Estimated by a model fitted to DFT

[ML-predicted r2SCAN+rVV10] NdPt₂ (110) grown on InAs (110) (remark: this method failed a lab check: work of separation): separation work = 1.78 J m-2
[ML-predicted r2SCAN+rVV10] MoC (101̄0) grown on BeO₂H₂ (001) (remark: this method failed a lab check: work of separation): separation work = 0.64 J m-2
[ML-predicted r2SCAN+rVV10] IrO₂ (100) grown on PtO₂ (100) (remark: this method failed a lab check: work of separation): separation work = 4.85 J m-2
[ML-predicted r2SCAN+rVV10] KZnF₃ (100) grown on AgIn₅Se₈ (001): separation work = 0.48 J m-2
[ML-predicted r2SCAN+rVV10] Pt₂B (0001) grown on LaYO₃ (110) (remark: this method failed a lab check: work of separation): separation work = 1.58 J m-2
[ML-predicted r2SCAN+rVV10] CuAl₂ (110) grown on ScSi (111): separation work = 2.03 J m-2
[ML-predicted r2SCAN+rVV10] YAg (110) grown on LiGa (110): separation work = 1.84 J m-2
[ML-predicted r2SCAN+rVV10] R-3m CuGaO2(01-12) on Pmn21 Cu2ZnSiS4(010): separation work = 0.69 J m-2
[ML-predicted r2SCAN+rVV10] Mo (110) grown on GaTe (201̄) (remark: this method failed a lab check: work of separation): separation work = 1.3 J m-2
[ML-predicted r2SCAN+rVV10] Cu (110) grown on CaGeN₂ (110) (remark: this method failed a lab check: work of separation): separation work = 1.97 J m-2
[ML-predicted r2SCAN+rVV10] CdTe (110) grown on ZrMo₂O₈ (001): separation work = 0.32 J m-2
[ML-predicted r2SCAN+rVV10] ScRh₃ (100) grown on NiSb₂ (010): separation work = 2.96 J m-2
[ML-predicted r2SCAN+rVV10] Tc (0001) grown on Ta (110): separation work = 5.29 J m-2
[ML-predicted r2SCAN+rVV10] P63/mmc V2GaC(0001) on R-3m Bi4Te3(10-14) (remark: this method failed a lab check: work of separation): separation work = 2.87 J m-2
[ML-predicted r2SCAN+rVV10] F-43m CuCl(110) on Fd-3m La2Hf2O7(110): separation work = 0.58 J m-2
[ML-predicted r2SCAN+rVV10] ScPt₃ (111) grown on LaH₂ (110): separation work = 2.19 J m-2
[ML-predicted r2SCAN+rVV10] Fm-3m Au(100) on Fm-3m YSb(100): separation work = 1.75 J m-2
[ML-predicted r2SCAN+rVV10] ZrC (100) grown on CoPt (001): separation work = 3.23 J m-2
[ML-predicted r2SCAN+rVV10] trigonal GeO₂ (101̄0) grown on InGaO₃ (0001): separation work = 2.42 J m-2
[ML-predicted r2SCAN+rVV10] Mg₂Ge (110) grown on hexagonal MoTe₂ (0001): separation work = 0.42 J m-2
[ML-predicted r2SCAN+rVV10] P63/mmc Zr3Al3C5(0001) on P4/nmm LiOH(001) (remark: this method failed a lab check: work of separation): separation work = 0.81 J m-2
[ML-predicted r2SCAN+rVV10] cubic CuI (110) grown on cubic SrZrO₃ (100): separation work = 0.62 J m-2
[ML-predicted r2SCAN+rVV10] ScGe₂ (021) grown on AuSn (101̄0): separation work = 1.32 J m-2
[ML-predicted r2SCAN+rVV10] KPrTe₂ (0001) grown on rhombohedral Al₂O₃ (0001): separation work = 0.82 J m-2
[ML-predicted r2SCAN+rVV10] Im-3m Li(111) on Cmcm CaTi2O4(001): separation work = 1.42 J m-2
[ML-predicted r2SCAN+rVV10] Fm-3m RbI(110) on Pca21 ZrO2(110): separation work = 0.68 J m-2
[ML-predicted r2SCAN+rVV10] Er (101̄0) grown on ilmenite-type CaSnO₃ (011̄2) (remark: this method failed a lab check: work of separation): separation work = 3.13 J m-2
[ML-predicted r2SCAN+rVV10] Hf₃AlN (010) grown on Cu₃Au (110): separation work = 4.08 J m-2
[ML-predicted r2SCAN+rVV10] Hf₅Te₄ (110) grown on SrMg₂As₂ (0001) (remark: this method failed a lab check: work of separation): separation work = 0.59 J m-2
[ML-predicted r2SCAN+rVV10] W₂C (101) grown on Cu₂ZnSiS₄ (010) (remark: this method failed a lab check: work of separation): separation work = 1.96 J m-2
[ML-predicted r2SCAN+rVV10] Cu (100) grown on Cs₂TeBr₆ (100) (remark: this method failed a lab check: work of separation): separation work = 0.33 J m-2
[ML-predicted r2SCAN+rVV10] Sb (0001)/Ni₂B (101) interface (remark: this method has passed no lab check, and failed one on pairs that react): ideal work of separation (W_sep) = 1.93 J m-2